Read every value below as a machine-learned estimate of what the stated method would give, not as a calculation or measurement. Some random noise has been added.

[ML-estimated r2SCAN+rVV10] The separation energy per unit area (after relaxation, impurity kept on the side that minimizes the energy) for the Al3Sc(111)/MgF2(110) (rutile structure) boundary decorated with 2.5 atoms of F per square nanometre (remark: this method failed a lab check: a work of adhesion's change between two substrates) is 0.6 J/m2.
If ML-estimated r2SCAN is used for Sn(100) in contact with rock salt-type ZrN(110) across an interface containing 6.8 atoms/nm² of S (remark: not checked against measurements), the resulting interfacial work of separation (both surfaces relaxed, impurity retained by the one that binds it more strongly) is 0.24 J/m².
With exchange and correlation described by ML-estimated r2SCAN, the relaxed separation work (lower of the values for leaving the impurity on the film or on the substrate) for Mo(110) on rhombohedral perovskite-type LaAlO3(10-14) with 6.2 atoms/nm² of Zr where the two meet (remark: not checked against measurements) is about 1.3 J/m².
Applied to the Zn(0001)/orthorhombic perovskite-type LaScO3(100) junction incorporating 2.2 H atoms per square nanometre (remark: not checked against measurements), ML-estimated r2SCAN gives the relaxed work of adhesion as 0.6 J/m².
ML-estimated r2SCAN predicts the relaxed adhesion energy (work per area to split the interface, minimized over which surface keeps the impurity) for Ir(111) on fluorite-type CeO2(111) with B at 0.62 monolayer coverage between them (remark: not checked against measurements) to be about 3.00 J/m2.
For the interfacial work of separation (both surfaces relaxed, impurity retained by the one that binds it more strongly) of W(110) on quartz-type SiO2(0001) with 8.5e14 atoms/cm² of O trapped beneath the film (remark: this method failed a lab check: a work of adhesion's change between two substrates), ML-estimated r2SCAN+rVV10 yields about 0.3 J/m².
The relaxed adhesion energy (work per area to split the interface, minimized over which surface keeps the impurity) obtained with ML-estimated r2SCAN+rVV10 for a layer of Rh(111) on a substrate of rutile-type TiO2(101) with F at a coverage of 0.80 ML sandwiched between them (remark: this method failed a lab check: a work of adhesion's change between two substrates) is 1.2 J/m2.
At the ML-estimated r2SCAN level, the relaxed adhesion energy (work per area to split the interface, minimized over which surface keeps the impurity) for Cu(111) deposited over 13.0 C atoms per square nanometre on Sc-ended ScB2(0001) (aluminium diboride structure) (remark: not checked against measurements) is about 2.08 J/m².
This section concerns NiAl(110) on Ti5Si3(10-10) (Mn5Si3 structure) with 1.1e15 B atoms per square centimetre trapped beneath the film (remark: not checked against measurements), whose relaxed work of separation (cost per unit area of detaching the film, with the impurity on the more favourable face) in ML-estimated r2SCAN is about 2.8 J/m².
With exchange and correlation described by ML-estimated r2SCAN+rVV10, the relaxed work of adhesion for Cu(111) bonded to Ru-ended RuSi(111) (caesium chloride structure) with Ti impurities at 2.0e14 cm⁻² in between (remark: this method has passed no lab check, and failed one on pairs that react) is about 3.1 J/m2.
If ML-estimated r2SCAN is used for the interface between Au(001) and Li2O(110) (antifluorite structure) containing an amount of S equivalent to 0.40 ML (remark: not checked against measurements), the resulting relaxed film-substrate work of separation is about 0.3 J/m².
For the relaxed work of separation (impurity left on the energetically preferred surface) of VB(101) (CrB structure) coated with Sc(0001), with O at 1.29 monolayer coverage at the boundary (remark: this method has passed no lab check, and failed one on pairs that react), ML-estimated r2SCAN+rVV10 yields 2.4 J/m2.
Here the film-substrate work of separation (including relaxation, with the impurity remaining on the surface where it is more stable) for Cu(001) on baddeleyite-type HfO2(-111) with 5.7e14 B atoms per square centimetre trapped beneath the film (remark: this method failed a lab check: a work of adhesion's change between two substrates) is given by ML-estimated r2SCAN+rVV10 as 1.4 J/m2.
Our ML-estimated r2SCAN estimate of the relaxed work of separation (impurity left on the energetically preferred surface) for the Co(0001)-on-Ta2O5(100) (B-type pentoxide structure) interface carrying 2.5e14 atoms/cm² of C (remark: not checked against measurements) is 1.20 J/m2.
The entry for Ir(111) deposited over F at a dose of 6.5e14 cm^-2 on spinel-type ZnGa2O4(001) (remark: not checked against measurements) records the ML-estimated r2SCAN relaxed work of adhesion as 0.5 J/m².
Applied to Fe(110) in contact with Pd-ended delafossite-type PdCoO2(0001) across an interface containing a sheet density of 1.3e15 Cl atoms per cm² (remark: this method has passed no lab check, and failed one on pairs that react), ML-estimated r2SCAN+rVV10 gives the relaxed work of separation (cost per unit area of detaching the film, with the impurity on the more favourable face) as 2.7 J/m².
